Estimated by a model fitted to DFT

- cubic YbIn(110) on a rhombohedral B6As(10-11) substrate: ML-r2SCAN+rVV10 (remark: this method failed a lab check: work of separation) interface separation energy 2.5 J/m2
- rhombohedral PtCoO2(0001) on a tetragonal AgGaTe2(101) substrate: ML-r2SCAN+rVV10 (remark: this method failed a lab check: work of separation) interface separation energy 3.2 J/m2
- Cmcm CaTi2O4(001) on P4/mmm FePt(001): ML-r2SCAN+rVV10 interface separation energy 2.8 J/m2
- Pc Ag2ZnSiS4(010) on I41/a CaMoO4(101): ML-r2SCAN+rVV10 interface separation energy 0.6 J/m2
- cubic Fe3Al(110) on a cubic LaPd3(110) substrate: ML-r2SCAN+rVV10 interface separation energy 3.6 J/m2
- tetragonal ZrSiS(001) on an orthorhombic Co2Si(100) substrate: ML-r2SCAN+rVV10 interface separation energy 2.5 J/m2
- orthorhombic CaAg(111) on a hexagonal BeO(11-20) substrate: ML-r2SCAN+rVV10 (remark: this method failed a lab check: work of separation) interface separation energy 0.5 J/m2
- orthorhombic NiB(110) on a monoclinic Zn2V2O7(110) substrate: ML-r2SCAN+rVV10 (remark: this method failed a lab check: work of separation) interface separation energy 1.4 J/m2
- orthorhombic NdScO3(001) on a rhombohedral Ba3Nb2O8(01-12) substrate: ML-r2SCAN+rVV10 interface separation energy 1.4 J/m2
- P42/mnm ZnSb2O6(100) on Pm-3m Ca3PN(100): ML-r2SCAN+rVV10 interface separation energy 2.1 J/m2
- Pm-3m HoRh(100) on Cmcm CrB(111): ML-r2SCAN+rVV10 interface separation energy 4.2 J/m2
- tetragonal W5Si3(110) on an orthorhombic Ag2SO4(011) substrate: ML-r2SCAN+rVV10 (remark: this method failed a lab check: work of separation) interface separation energy 2 J/m2
- Fd-3m LiZn(110) on P63/mmc Ru(0001): ML-r2SCAN+rVV10 interface separation energy 3.6 J/m2
- hexagonal Co(0001) on a TiSi2(010) [Fddd] substrate: ML-r2SCAN+rVV10 interface separation energy 3.9 J/m2
- Ir(001)/NaCl(110): ML-r2SCAN+rVV10 (remark: this method failed a lab check: a work of adhesion's change between two substrates) work of interfacial separation per unit area 0.8 J/m2
- cubic CdS(110) on a cubic TiPtGe(100) substrate: ML-r2SCAN+rVV10 interface separation energy 1.4 J/m2